1. non-crystalline Fe76B13Zr11: ML-r²SCAN (remark: a learned potential made the glass; the modulus is about 15% above a fully relaxed glass's) tensile modulus 140 GPa
2. amorphous Si36Nb33B24Sr7 oxide: ML-r²SCAN (remark: a learned potential made the glass) total dielectric constant (electronic + ionic) 8
3. interface between Cu(111) and PdCoO2(01−11): ML-r2SCAN+rVV10 (remark: this method failed a lab check) work of separation (WoS) 2.2 J m⁻²
4. monolayer WSi2N4 on Os(0001): ML-r2SCAN+rVV10 ideal work of separation (unrelaxed) 0.5 J m⁻²
5. Mn3 O25 Te2 V7 [Pmc2_1, No. 26]: ML-r2SCAN+U bulk modulus B 62 GPa
6. Ge38S30Te23Sb9 glass: ML-r²SCAN (remark: a learned potential made the glass) total dielectric constant (electronic + ionic) 23
7. InxAl1−xAs (x = 0.1875)/Al0.875Ga0.125As0.3125P0.6875 interface, strained to In0.1875Ga0.8125As (001): ML-HSE06+SOC (remark: this method failed a lab check) valence band discontinuity ΔEv (positive if higher in In0.1875Al0.8125As) 0.2 eV
8. CaSnO3/LaScxIn1−xO3 (x = 0.5) interface, strained to LaSc0.5In0.5O3 (001): an ML model of a dielectric-dependent hybrid+SOC (remark: this method failed a lab check) conduction band discontinuity ΔEc (positive if higher in LaSc0.5In0.5O3) 2.6 eV
9. Lu7 Rh3 [P6_3mc, No. 186]: ML-r²SCAN room-temperature resistivity 170 μΩ·cm
10. P4/mmm Ba2Nb5O9(001) on P4/nmm BiOF(001): ML-r2SCAN+rVV10 with HSE06 band edges (remark: this method failed a lab check) ΦBn 0.0 eV
11. Cu1 Mo2 Tl5 [P4/mmm, No. 123], (112) surface plane: an ML model of the study of adsorption in HSE06 (starting from r2SCAN's structures) energy of sulfur adsorption with the Heyd–Scuseria–Ernzerhof (HSE06) functional -1.5 eV
12. P6 S18 Sn4 [C2, No. 5], temp. 300 K: ML-r2SCAN+rVV10 lattice thermal conductivity κ_pure of isotopically pure material 0.7 W m-1 K-1
13. Cu2 Mg2 V3 [Cmcm, No. 63]: ML-r²SCAN estimated VBM–CBM gap 0.0 eV
14. Ag1 Ca5 In4 [F222, No. 22], (010) surface plane: ML-r²SCAN electron work function 3.2 eV
15. B2 Sb2 Sc5 [Cmce, No. 64]: ML-r²SCAN modulus of rigidity (G) 50 GPa
16. Lu2ZnGe2 [P-31m]: ML-r²SCAN modulus of rigidity (G) 54 GPa
17. ordered Mg0.6Cd0.4Se [C2, No. 5], (101) surface plane: ML-r2SCAN+rVV10 valence band maximum below the vacuum level 6.3 eV
18. monoclinic Li3TaO4(001)/tetragonal LaSF(001): ML-r2SCAN+rVV10 with HSE06 band edges valence band discontinuity ΔEv (positive if higher in Li3TaO4) -1.4 eV
19. Ge/ZnSe1−xTex (x = 0.3125) interface, strained to GaAs (001): ML-HSE06+SOC (remark: this method failed a lab check) valence band discontinuity ΔEv (positive if higher in Ge) 0.9 eV
20. N10 O1 Zr8 [R-3m, No. 166]: ML-r²SCAN modulus of rigidity (G) 80 GPa
21. Ti3Au contact to GaN(0001): ML-r2SCAN with HSE06 band edges (remark: this method failed a lab check) ΦBn 0.5 eV
22. HfO2-TiO2-Nb2O5 glass (40.5 mol% TiO2 and 15.6 mol% Nb2O5, balance HfO2): ML-r2SCAN+rVV10 (remark: a learned potential made the glass) formation energy per atom (E_form) -3.3 eV per atom
23. B7 Ca8 La2 N15 Na2 [Im-3m, No. 229]: ML-r²SCAN (remark: without LO-TO splitting) top zone-centre optical mode 1728 cm-1
24. two-layer MnBr: ML-r2SCAN+rVV10 (remark: this method failed a lab check) interlayer separation energy 0.23 J m⁻²
25. Ge2 N6 Zn3 Zr1 [Pna2_1, No. 33], (320) surface plane: ML-r²SCAN γ_surf 1.6 J m⁻²
26. Zr79H21 glass (mass density 1.823 g cm⁻³): ML-r2SCAN+rVV10 (remark: a learned potential made the glass) tensile modulus 70 GPa
27. Eu1 Na1 S2 [R-3m, No. 166]: ML-rev-vdW-DF2 estimated VBM–CBM gap 0.0 eV
28. Si0.125Ge0.875/Si0.03125Ge0.96875 on Si0.75Ge0.25(001): ML-HSE06+SOC (remark: this method failed a lab check) conduction band discontinuity ΔEc (positive if higher in Si0.03125Ge0.96875) 0.0 eV
29. Ba3 Ga4 Si10 Zr16 [P31m, No. 157]: ML-r²SCAN room-temperature resistivity 101 μΩ·cm
30. Pt [Fm-3m], dilute Se solute: ML-r²SCAN heat of solution ΔH_sol from the pure element 1.4 eV
31. Co1 Cu1 O6 Te1 [P312, No. 149], temp. 300 K: ML-r2SCAN+U lattice thermal conductivity κ_pure of isotopically pure material 19 W m-1 K-1
32. B1 Be1 O6 Si1 Y1 [P-1, No. 2]: ML-HSE06 (remark: without LO-TO splitting) top zone-centre optical mode 1176 cm-1